Estimated by a model fitted to DFT

- magnesium oxide (MgO) (space group Fm$\bar{3}$m, #225), pair made of substitutional In on the Mg site and substitutional Hf on the Mg site ($\mathrm{In_{Mg}}$–$\mathrm{Hf_{Mg}}$): ML-estimated HSE06 binding energy (positive if they attract) (Fermi level at the valence band's top) -0.83 eV
- wurtzite zinc oxide (space group P6$_3$mc, #186), pair made of substitutional Mg on the Zn site and substitutional Fe on the Zn site ($\mathrm{Mg_{Zn}}$–$\mathrm{Fe_{Zn}}$): estimated HSE06 binding energy (positive if they attract) (between neutral defects) 0.02 eV